| compound | space group | case | theory | remark | result |
|---|---|---|---|---|---|
| Ca4TaNbCl2O8 | P4/m | - | ML-r²SCAN+U | - | constant-volume specific heat (Cv, 298 K) 0.510 J/(g K) |
| Hf₂SiI₅Br₂ | P1 | - | ML-rev-vdW-DF2 | - | predicted minimum direct band gap 0.58 eV |
| SrY3Pt8 | P3m1 | - | ML-r2SCAN | - | abs. cross section per particle volume (small sphere in water, 400–700 nm) 14.0 μm²/μm³ |
| Y9Mg3In8Sb4 | Pmma | - | ML-r2SCAN | - | daylight transmission at 10 nm thickness 22.3 % |
| FeAlCaBa₂O₆ | Fd3̄ | - | ML-r²SCAN+U | - | predicted change in the smallest direct energy gap per unit volumetric strain 0.14 eV |
| P6/mmm NdGa2(10-11) on Fm-3m ZrO2(111) | - | - | ML-r²SCAN+rVV10 | - | shortest interatomic distance across the interface 2.10 Å |
| amorphous In₂O₃-ZnO-WO₃ (27.2 mol% ZnO and 12.8 mol% WO₃, balance In₂O₃) | - | - | ML-r²SCAN+rVV10 | a learned potential made the glass | average number of nearest neighbors per cation 5.43 |
| HgInAlO4 | Imma | - | ML-r2SCAN | - | m_h* (∥ c) 2.98 m0 |
| Bi₂ZnCs₂ | Cmcm | at 300 K | ML-r²SCAN+rVV10 | - | ω at 50% κ_ph accumulation 19.6 cm^-1 |
| Ba₂MgB₂O₆ | C2/m | - | ML-r²SCAN + SOC | - | spin-splitting strength α in the conduction band 0.0000 eV Å |
| AgFe₃Li₂F₁₈ | I4/m | at 300 K | ML-r²SCAN+U | - | lattice thermal conductivity at a grain size of 100 nm 1.61 W/mK |
| CdC12N2H10Br2 | P-1 | (100) surface | ML-r²SCAN+rVV10 | - | offset of occupied surface levels above the VB edge 0.260 eV |
| RhMgYF₆ | P4₂nm | at 300 K | ML-r2SCAN | - | ω at 50% κ_ph accumulation 55.8 cm^-1 |
| In₅Ti₂CoY₂ | Cm | - | ML-r2SCAN | - | abs((N_↑ − N_↓)/(N_↑ + N_↓)) at E_F 0.6 % |
| CuEr₂Ge₆ | Amm2 | - | ML-r2SCAN | 4f moments left out | magnetic moment 0.000 μ_B/atom |
| InAlCa₂Te₃S₂ | P1 | - | ML-HSE06 | - | predicted band gap in the presence of spin-orbit coupling 2.23 eV |